Surrogate-model predictions

We ran estimated r2SCAN meta-GGA on Fe migration by the interstitial mechanism in TiO2 [P42/mnm] (rutile, charge +1) and found that its migration barrier is 0.74 eV.
When carbon hopping between interstitial positions in indium oxide (In2O3) [Ia-3] (bixbyite, charge state +2) is calculated with surrogate r2SCAN meta-GGA, the migration barrier is 1.53 eV.
When manganese hopping between interstitial positions in scandium oxide (Sc2O3) [Ia-3] (bixbyite, charge state +1) is calculated with surrogate HSE06 hybrid DFT, the migration barrier is 1.07 eV.
When cobalt hopping between interstitial positions in silicon carbide (SiC) [P63mc] (4H, charge state +1) is calculated with estimated r2SCAN meta-GGA, the migration barrier is 2.24 eV.